Estimates, from a fitted model

For each compound: ML-estimated elastic constant c44 [gigapascals]; ML-estimated volume per atom [Å³]; ML-estimated Knoop hardness [GPa]; ML-estimated melting point T_m [K]
Pt0.14W0.86 = 110 15.7 11.7 2857
Pd0.8543Be0.142Ga0.0545Cu2.9492 = 71 12.3 3.77 1287
Co0.03Os0.97 = 270 14.0 6.0 3157
Pt3W = 130 14.9 5.1 2109
OSi [P-43n] = 24 16.4 9.6 1007
PbAl [Pm-3m] = 15 24 0.89 567
CsCuF3 [Pm-3m] = 23 16.2 2.27 1000
FeSiPt2 [Fm-3m] = 80 13.8 4.42 1413
Sn0.15Pd0.85 = 59 15.4 2.98 1510
Zn0.2Hg0.8S [F-43m] = 23 24 0.85 1166
V3.74Ge0.26 = 60 13.7 5.5 1871
Pt0.4Rh0.6 = 150 14.3 1.03 2060
Mn0.1Fe0.9 = 120 12.0 3.36 1632
Sc1.8Zr0.6Pd = 33 20 3.60 1482
Ti0.32V0.68 = 32 15.3 4.05 1739
BiO = 19 18.0 2.12 1064
CsAl3Tl3ZnF15 = 22 15.1 2.60 919
NiPd2 = 90 13.6 1.56 1588
LaSc0.91Nb0.09O3 = 90 13.2 8.7 2582
F1.9K0.1 = 2.2 15.3 0.61 142
Zr5Si4 [P4_12_12] = 90 18.1 13.2 2386
Ag3Mn = 57 17.0 1.51 1220
PrAlCr2B8 = 180 9.5 22.7 2244
Cd2Si = 33 22 3.05 854